About these data: all values are estimated by a machine-learned model of the named method and are neither calculated nor measured. Some random noise has been added.

According to ML-HSE06, the binding energy (separated minus paired, all defects neutral) for the Te-on-O substitution with the Te-on-O substitution as its nearest neighbour in crystalline InGaZnO4, with Ga and Zn ordered in rows equals about 0.3 eV.
Question: For Ni(111)/Ta-ended TaN(0001) (ε-TaN structure) with an amount of Zr equivalent to 1/4 ML between film and substrate (remark: not checked against measurements), what is the work of separation after relaxation in ML-r2SCAN? Answer: 5.3 J/m².
The ML-r2SCAN value of the bulk-to-interface transfer energy (dopant energy at the best interface site minus that in the semiconductor) for CoSi (FeSi type) on Ge(111) with the Zn_i defect at the interface (remark: an idealized interface) is -1.9 eV.
The ML-r2SCAN interfacial segregation energy for the amorphous AlLaO3/Ge(001) interface with one Si atom in place of a host Ge atom (remark: an idealized interface; a learned potential made the glass) is about -2.01 eV.
ML-HSE06 puts the complex binding energy (sum of the two neutral formation energies minus that of the neutral pair) for one Zr atom in place of a host Ge atom in the first coordination shell of substitutional La on the Si site in SiGe at 2.6 eV.
ML-HSE06 | the nearest-neighbour configuration of Sr substituting for Si and H at an interstitial site in silicon | neutral-state binding energy | 2.31 eV
Modelling monolayer MoS2 containing Co at a site normally held by Mo and the Se-on-S substitution as nearest neighbours with ML-HSE06, one finds that the defect binding energy (pair and separate parts all uncharged, positive means bound) is 0.5 eV.
Note that the ML-r2SCAN segregation energy (dopant energy at the best interface site minus that inside the semiconductor) for the Au_i defect at the interface between Ni2Ge (Co2Si type) and Ge(110) (remark: an idealized interface) is -2.45 eV.
What does ML-HSE06 give for the binding energy (drop in energy from two distant neutral defects to one neutral pair) of the nearest-neighbour configuration of one Co atom in place of a host Sc atom and Au on the Sc sublattice in bixbyite Sc2O3? 0.4 eV.
The short answer is that the ML-r2SCAN dopant segregation energy for a single N atom replacing Si at the interface between ErZn12 and SiGe(110) (remark: an idealized interface) is -1.90 eV.
